Values estimated by a neural network for materials that may not exist (not first-principles results):

formula; space group; system; functional; remark; result
Mg4Pt3Ca8; P-4m2; -; ML-r2SCAN+rVV10; -; avg. Im ε_inter for λ from 800 to 2500 nm 35.8
Os(0001) on Bi2O3(−101) (bismite structure); -; -; ML-r2SCAN+rVV10; -; interfacial spacing d 2.01 Å
NaAgSr2Cl6; C2/m; -; ML-hybrid DFT (HSE06); -; estimated E_g^SOC 5.00 eV
Hg2BeZnS4; I-42m; substitutional Cr on the Zn site; ML-hybrid DFT (HSE06); further charges may be stable; donor level (+1/0) below E_c 0.95 eV
Hg5Ge3O11; P-1; Hg on Ge's site; ML-hybrid DFT (HSE06); further charges may be stable; acceptor level (0/-1) below E_c 1.35 eV
PtAg12Ni3; P4/mmm; -; ML-DFT (r2SCAN); -; visible light transmittance of a 10 nm film 33.8 %
LaY2Al11Co3; R3m; -; ML-DFT (r2SCAN); -; reflectance at a wavelength of 550 nm 55.9 %
LiOH; P21/c; -; ML-DFT (r2SCAN); -; ε_ionic 2.86
Ba2Sc3Ag3Se8; P-4m2; -; ML-r2SCAN+rVV10; -; single-crystal elastic constant C44 19.4 GPa
Ta4GeAlCo2; P-6m2; -; ML-DFT (r2SCAN); probably metallic, and in good metals electrons carry most of the heat; κ_min 0.93 W m⁻¹ K⁻¹
VMg3Co4; Pmmm; -; ML-DFT (r2SCAN); -; elastic modulus 167 GPa
CaAg on AlGaN2(0001); -; -; ML-r2SCAN with HSE06 band edges; this method failed a lab check; φ_Bp 2.88 eV
BaCuPS4; I-4; -; ML-r2SCAN+rVV10; -; Θ_D from the first moment of the phonon DOS 425 K
Sr2AlVO5; Ima2; temperature: 300 K; ML-r2SCAN+U; -; lattice heat conductivity 4.8 W m⁻¹ K⁻¹
C12H12N2Se2S; P-1; -; ML-hybrid DFT (HSE06); -; estimated direct band gap 2.87 eV
RbLaMo2O8; Pbcn; -; ML-DFT (r2SCAN); -; transverse wave speed c_T 1.95 km/s